Task: estimate the ML-r2SCAN meta-GGA result for a neutral vacancy on the N sublattice in Li5 N1 Nb1 O6 Y3 [Pm, #6] (nitrogen chemical potential at its upper limit).
Answer: formation energy 4.6 eV

Task: estimate the ML-r2SCAN meta-GGA result for a neutral vacancy on the Al sublattice in Al2 Li1 Mg2 Ni3 [P4/mmm, #123] (aluminum chemical potential at its upper limit).
Answer: formation energy 2.5 eV

Q: What does ML-r²SCAN+rVV10 give for a neutral vacancy on the O sublattice in Ge1 O5 Pt1 Sr1 [C2/c, #15] (oxygen chemical potential at its upper limit)?
A: The formation energy is 2.4 eV.

Q: What does ML-r2SCAN meta-GGA give for a neutral vacancy on the Cs sublattice in Cs2 Mg1 S4 Sn1 [C2/m, #12] (cesium chemical potential at its upper limit)?
A: The formation energy is 4.3 eV.

Q: What does ML-r2SCAN meta-GGA give for a neutral vacancy on the Si sublattice in Cu1 Si4 Sn2 [Cmcm, #63] (silicon chemical potential at its upper limit)?
A: The formation energy is 1.2 eV.

Q: What does ML-r2SCAN meta-GGA give for a neutral vacancy on the Ho sublattice in Cs1 Ho2 Te3 [P63/mmc, #194] (holmium chemical potential at its upper limit)?
A: The formation energy is 1.2 eV.

Task: estimate the ML-HSE06 hybrid DFT result for a neutral vacancy on the O sublattice in O24 P6 Sn5 [R-3, #148] (oxygen chemical potential at its upper limit).
Answer: formation energy 3.8 eV

Q: What does ML-r2SCAN meta-GGA give for a neutral O vacancy in RaSi4O9 [P321] (O-rich)?
A: The formation energy is 6.0 eV.

Q: What does ML-r2SCAN meta-GGA give for a neutral vacancy on the N sublattice in N6 Ti5 [C2/m, #12] (nitrogen chemical potential at its upper limit)?
A: The formation energy is 2.6 eV.

Q: What does ML-r2SCAN meta-GGA give for a neutral H vacancy in C12H22CoO6 [P-1] (H-rich)?
A: The formation energy is 1.6 eV.

Q: What does ML-r2SCAN meta-GGA give for a neutral vacancy on the Mg sublattice in MgC4O4·2H2O [C2/c, #15] (magnesium chemical potential at its upper limit)?
A: The formation energy is 9.5 eV.

Task: estimate the ML-r²SCAN+rVV10 result for a neutral vacancy on the Br sublattice in Br1 Cu1 K1 Se3 Y2 [Cmcm, #63] (bromine chemical potential at its upper limit).
Answer: formation energy 3.5 eV